Predictions of a model fitted to DFT for possibly hypothetical materials (not simulated directly):

[ML-r2SCAN+U shifted to the HSE06 gap] strontium cobalt fluoride SrCoF4 (space group I4/mcm, No. 140): refractive index at 589 nm = 1.5
[ML-r2SCAN shifted to the HSE06 gap] CsNH2SeO3 (space group Pmm2, No. 25): refractive index at 589 nm = 1.7
[ML-r2SCAN+U shifted to the HSE06 gap] lead cobalt fluoride PbCoF4 (space group I4/mcm, No. 140): refractive index at 589 nm = 1.7
[ML-r2SCAN+rVV10 shifted to the HSE06 gap] Ti3H4N4Na2O7 (space group R-3c, No. 167): refractive index at 589 nm = 2.1
[ML-r2SCAN+U shifted to the HSE06 gap] K3UI2Cl6 (space group C2/m): refractive index at 589 nm = 2.0
[ML-r2SCAN+rVV10 shifted to the HSE06 gap] aluminum vanadium sulfide AlVS4 (space group P-1, No. 2): refractive index at 589 nm = 3.0
[ML-r2SCAN shifted to the HSE06 gap+SOC] RbUO3Br (space group P2_1/m, No. 11): refractive index at 589 nm = 1.9
[ML-r2SCAN shifted to the HSE06 gap] Cs2TeF6 (space group P6_3mc, No. 186): refractive index at 589 nm = 1.6
[ML-r2SCAN+U shifted to the HSE06 gap] Sn3VO5 (space group C2/m): refractive index at 589 nm = 2.7
[ML-r2SCAN shifted to the HSE06 gap] francium tantalum fluoride FrTaF6 (space group R-3, No. 148): refractive index at 589 nm = 1.5
[ML-r2SCAN+U shifted to the HSE06 gap] ZnNiCoF6 (space group P-31c): refractive index at 589 nm = 1.6
[ML-r2SCAN shifted to the HSE06 gap] Al3H4F5 (space group C2/c): refractive index at 589 nm = 1.5
[ML-r2SCAN shifted to the HSE06 gap] rubidium magnesium fluoride RbMgF3 (space group Pm-3m, No. 221): refractive index at 589 nm = 1.5
[ML-r2SCAN+rVV10 shifted to the HSE06 gap] lithium vanadium selenide LiVSe2 (space group P6_3/mmc, No. 194): refractive index at 589 nm = 3.1
[ML-r2SCAN+rVV10 shifted to the HSE06 gap] CdCu2IBr2Cl (space group P2_12_12_1, No. 19): refractive index at 589 nm = 2.1
[ML-r2SCAN+rVV10 shifted to the HSE06 gap] ZnGa2Te4 (space group I-42m): refractive index at 589 nm = 3.5
[ML-r2SCAN+U+rVV10 shifted to the HSE06 gap] cesium zirconium vanadium chloride CsZrVCl6 (space group P312, No. 149): refractive index at 589 nm = 1.7
[ML-r2SCAN shifted to the HSE06 gap] Ba3As4O13 (space group P1, No. 1): refractive index at 589 nm = 1.7
[ML-r2SCAN shifted to the HSE06 gap] Ba24CrSi7O40 (space group I-4m2, No. 119): refractive index at 589 nm = 1.8
[ML-r2SCAN+rVV10 shifted to the HSE06 gap] SnTeO3 (space group P2_1/m, No. 11): refractive index at 589 nm = 2.4
[ML-r2SCAN+U shifted to the HSE06 gap] iron vanadium oxide FeVO4 (space group P3_121, No. 152): refractive index at 589 nm = 2.0
[ML-r2SCAN+U+rVV10 shifted to the HSE06 gap] mercury lead iodide HgPbI4 (space group R-3m, No. 166): refractive index at 589 nm = 2.6
[ML-r2SCAN+rVV10 shifted to the HSE06 gap] BrBSeO4 (space group P-1, No. 2): refractive index at 589 nm = 1.9
[ML-r2SCAN+rVV10 shifted to the HSE06 gap] barium calcium europium chloride BaCa2Eu2Cl10 (space group I4/mmm, No. 139): refractive index at 589 nm = 1.7
[ML-r2SCAN+rVV10 shifted to the HSE06 gap] cesium gadolinium lanthanum sulfide Cs2GdLa2S6 (space group C2/m, No. 12): refractive index at 589 nm = 2.3
[ML-r2SCAN+rVV10 shifted to the HSE06 gap] C8Na26Br6O4S4Te (space group P-1): refractive index at 589 nm = 1.9
[ML-r2SCAN shifted to the HSE06 gap] cesium niobium oxide Cs8Nb6O19 (space group I4/m, No. 87): refractive index at 589 nm = 1.8
[ML-r2SCAN shifted to the HSE06 gap] Ho3CuSiS7 (space group P6_3, No. 173): refractive index at 589 nm = 2.7
[ML-r2SCAN+rVV10 shifted to the HSE06 gap] NOF3 (space group P6_3mc, No. 186): refractive index at 589 nm = 1.4
[ML-r2SCAN+U+rVV10 shifted to the HSE06 gap] thallium gallium fluoride TlGaF3 (space group C2/m, No. 12): refractive index at 589 nm = 1.9
[ML-r2SCAN shifted to the HSE06 gap] Rb2SiTe3O12 (space group I-4, No. 82): refractive index at 589 nm = 1.8
[ML-r2SCAN shifted to the HSE06 gap] Sc3Ge6N11 (space group P4bm, No. 100): refractive index at 589 nm = 2.3